A fitted model's guesses for known or invented materials (not first-principles results)

Ti2ON2 (P1), neutral N vacancy, N-rich | ML-r²SCAN | energy of formation 2.17 eV